# Surrogate-model predictions for real and hypothetical materials (not first-principles results)

When MgZnSi2As4 in I-4 is calculated with ML-r2SCAN, the maximum thickness-shear electromechanical coupling coefficient k² is 0.1 %.

We ran ML-r2SCAN on KPbIO₆ in P6₃22, #182 and found that its maximum thickness-shear electromechanical coupling coefficient k² is 0.0 %.

We ran ML-r2SCAN and HSE06 on Y₅AgS₈ in I4̄, #82 and found that its maximum thickness-shear electromechanical coupling coefficient k² is 7.2 %.

When Ba₁₅ZnRu₇Br₇O₂₃ in P321, #150 is calculated with ML-r2SCAN, the maximum thickness-shear electromechanical coupling coefficient k² is 0.3 %.

We ran ML-r2SCAN+rVV10 and r2SCAN on ordered Ga₀.₈₇₅Al₀.₁₂₅As in F4̄3m, #216 and found that its maximum thickness-shear electromechanical coupling coefficient k² is 0.6 %.

When CA6 (CaAl₁₂O₁₉) in P6₃mc, #186 is calculated with ML-r2SCAN, the maximum thickness-shear electromechanical coupling coefficient k² is 2.0 %.

When RaScF₅ in P2₁, #4 is calculated with ML-r2SCAN, the maximum thickness-shear electromechanical coupling coefficient k² is 5.7 %.

When BaRaZnP₂ in Cmc2₁, #36 is calculated with ML-r2SCAN+rVV10 and r2SCAN, the maximum thickness-shear electromechanical coupling coefficient k² is 18.3 %.

We ran ML-r2SCAN on SrPt₂GeSe₄ in Ama2, #40 and found that its maximum thickness-shear electromechanical coupling coefficient k² is 2.6 %.

We ran ML-r2SCAN+rVV10 and r2SCAN on AgBTe₂ in I4̄2d, #122 and found that its maximum thickness-shear electromechanical coupling coefficient k² is 1.2 %.

We ran ML-r2SCAN+rVV10 and r2SCAN on Ge₃As₂Se₃ in P2, #3 and found that its maximum thickness-shear electromechanical coupling coefficient k² is 1.1 %.

When NbRhO4 in R3 is calculated with ML-r2SCAN, the maximum thickness-shear electromechanical coupling coefficient k² is 7.0 %.

When SrGe3Se4 in Pm is calculated with ML-r2SCAN+rVV10 and r2SCAN, the maximum thickness-shear electromechanical coupling coefficient k² is 4.3 %.

We ran ML-r2SCAN+U and HSE06 on ScTa3(SbO4)6 in R3 and found that its maximum thickness-shear electromechanical coupling coefficient k² is 0.9 %.

We ran ML-r2SCAN+rVV10 and r2SCAN on Ag₂PbGeS₄ in Ama2, #40 and found that its maximum thickness-shear electromechanical coupling coefficient k² is 27.5 %.

When BaNb₃S₄F₁₀ in C2, #5 is calculated with ML-r2SCAN, the maximum thickness-shear electromechanical coupling coefficient k² is 3.6 %.